Estimates for ideal, clean interfaces

[ML-r2SCAN+rVV10] rhombohedral Pt₂Te₃(0001) on a hexagonal CdS(101̄0) substrate (remark: this method failed a lab check: work of separation): work of separation = 0.43 J/m²
[ML-r2SCAN+rVV10] Fm-3m Ag(111) on F-43m ZnTe(110) (remark: this method failed a lab check: work of separation): work of separation = 0.78 J/m²